formula	space group	system	functional	result
Fe6CoRh2	I4/mmm	(112) surface	ML-r2SCAN	r²SCAN adsorption energy of H -0.71 eV
La9In3N2	P-3m1	(0001) surface	ML-r2SCAN	r²SCAN adsorption energy of H -0.99 eV
Fe3Ru3Ge2 (010)	Pmm2, no. 25	-	ML-RPBE	Ead of S using RPBE -1.74 eV
Sr2CoRuO6 (100)	C2/m, no. 12	-	ML-r2SCAN	r²SCAN adsorption energy of H -1.44 eV
Al4As3P	P-43m	(100) surface	an ML model of the study of adsorption in HSE06 (starting from r2SCAN+rVV10's structures)	HSE06 adsorption energy of S -0.56 eV
TbTi5In4Ge3Rh3 (101)	I4/mmm, no. 139	-	ML-RPBE	Ead of N using RPBE -1.55 eV
MgIn2IrO6 (11-20)	R3, no. 146	-	an ML model of the study of adsorption in HSE06+D4 (starting from r2SCAN's structures)	E_ads of CO (HSE06+D4) -2.00 eV
Na3BiSe4 (102)	I-42m, no. 121	-	an ML model of the study of adsorption in HSE06 (starting from r2SCAN+rVV10's structures)	HSE06 adsorption energy of S 0.56 eV